According to ML-DD-RSH-CAM, Mg on Sn's site in AgCuZnSnSe4 (I-4) (remark: further charges may be stable) has a (0/1-) level relative to the valence band maximum of 0.24 eV. According to ML-r²SCAN with HSE06 band edges, antisite potassium on the cadmium sublattice (K_{Cd}) in K2CdSiSe4 (#121) (remark: further charges may be stable) has a (0/1-) level relative to the valence band maximum of 0.73 eV. According to ML-r²SCAN with HSE06 band edges, interstitial zinc (Zn_{i}) in K3ZnH5 (#140) (remark: further charges may be stable) has a (0/1-) level relative to the valence band maximum of 3.81 eV. At the ML-DD-RSH-CAM level, a nitrogen dopant on a sulfur site (N_{S}) in PdS (#84) (remark: further charges may be stable) shows a (0/1-) level relative to the valence band maximum of 0.67 eV. According to ML-r²SCAN with HSE06 band edges, an oxygen-site vacancy (V_{O}) in Sr2MgC6O6N6 (#148) (remark: further charges may be stable) has a (0/1-) level relative to the valence band maximum of 5.15 eV. At the ML-r²SCAN+rVV10 with HSE06 band edges level, Se on Cl's site in MgCl2 (Ibam) (remark: further charges may be stable) shows a (0/1-) level relative to the valence band maximum of 3.44 eV. According to ML-HSE, a carbon dopant on a nitrogen site (C_{N}) in Li4MgZn3N4 (#8) (remark: further charges may be stable) has a (0/1-) level relative to the valence band maximum of 0.95 eV. At the ML-r²SCAN+rVV10 with HSE06 band edges level, Zr on La's site in BaLaAuTeSe2 (Cmcm) (remark: further charges may be stable) shows a (0/1-) level relative to the valence band maximum of 1.60 eV. According to ML-r²SCAN with HSE06 band edges, a carbon dopant on an oxygen site (C_{O}) in CsMgTaO4 (#82) (remark: further charges may be stable) has a (0/1-) level relative to the valence band maximum of 4.25 eV. At the ML-r²SCAN with HSE06 band edges level, a sulfur-site vacancy (V_{S}) in Al2GeS4 (#164) (remark: further charges may be stable) shows a (0/1-) level relative to the valence band maximum of 1.24 eV. At the ML-HSE level, a magnesium-site vacancy (V_{Mg}) in Mg2TeSe (#122) (remark: further charges may be stable) shows a (0/1-) level relative to the valence band maximum of 1.30 eV. According to ML-HSE, a magnesium dopant on an indium site (Mg_{In}) in InF3 (#167) (remark: further charges may be stable) has a (0/1-) level relative to the valence band maximum of 1.41 eV. According to ML-r²SCAN with HSE06 band edges, a carbon dopant on a phosphorus site (C_{P}) in RhPTe (#61) (remark: further charges may be stable) has a (0/1-) level relative to the valence band maximum of 0.14 eV. At the ML-r²SCAN with HSE06 band edges level, a magnesium dopant on an yttrium site (Mg_{Y}) in Y3Cu3Sb4 (#220) (remark: further charges may be stable) shows a (0/1-) level relative to the valence band maximum of 0.00 eV. At the ML-r²SCAN with HSE06 band edges level, a fluorine dopant on an oxygen site (F_{O}) in YBO2Se (#36) (remark: further charges may be stable) shows a (0/1-) level relative to the valence band maximum of 2.79 eV. According to ML-r²SCAN+rVV10 with HSE06 band edges, a sulfur-site vacancy (V_{S}) in AlS (#166) (remark: further charges may be stable) has a (0/1-) level relative to the valence band maximum of 1.80 eV. According to ML-r²SCAN with HSE06 band edges, In on Si's site in Si (P63/mmc) (remark: further charges may be stable) has a (0/1-) level relative to the valence band maximum of 0.03 eV. According to ML-HSE, a phosphorus-site vacancy (V_{P}) in BeSAsP (#9) (remark: further charges may be stable) has a (0/1-) level relative to the valence band maximum of 0.81 eV. At the ML-HSE level, Si on V's site in Sr2V2O7 (C2/m) (remark: further charges may be stable) shows a (0/1-) level relative to the valence band maximum of 1.48 eV. At the ML-HSE level, an arsenic dopant on a germanium site (As_{Ge}) in GeSe2 (#14) (remark: further charges may be stable) shows a (0/1-) level relative to the valence band maximum of 1.59 eV. At the ML-r²SCAN with HSE06 band edges level, Y on Sc's site in Sc4C3 (I-43d) (remark: further charges may be stable) shows a (0/1-) level relative to the valence band maximum of 1.17 eV. At the ML-r²SCAN with HSE06 band edges level, Se on P's site in BaP10 (Cmc21) (remark: further charges may be stable) shows a (0/1-) level relative to the valence band maximum of 1.39 eV. At the ML-HSE level, F on O's site in GaGeRuO6 (P42nm) (remark: further charges may be stable) shows a (0/1-) level relative to the valence band maximum of 2.08 eV. At the ML-HSE level, a nitrogen dopant on an oxygen site (N_{O}) in Li2W2O7 (#2) (remark: further charges may be stable) shows a (0/1-) level relative to the valence band maximum of 2.28 eV.